Estimates, from a fitted model

For each compound: ML-estimated bandgap [eV]; ML-estimated volume modulus [GPa]; ML-estimated volume per atom [Å³ per atom]; ML-estimated Vickers hardness [gigapascals]
Sr$_3$Sn$_{0.15}$Mg$_{0.85}$Ta$_2$O$_9$ | 4.27, 143, 13.0, 10.7
Ga$_4$Sr$_2$Na$_2$Ba$_{10}$Te$_{19}$ | 1.54, 29.3, 36, 1.93
Zn$_2$P$_2$S$_7$ | 2.93, 25.6, 22, 2.51
Ba2GdRuO6 | 1.41, 134, 14.8, 8.4
R3c Tl2SrSiO0.1S3.9 | 2.63, 29.0, 26, 1.46
Al$_{0.9}$Y$_{0.1}$N | 5.06, 185, 11.1, 17.0
Cs$_{0.85}$Rb$_{0.15}$Cl | 7.93, 17.9, 36, 0.240
B4NiSe6S | 1.51, 47.7, 18.5, 4.70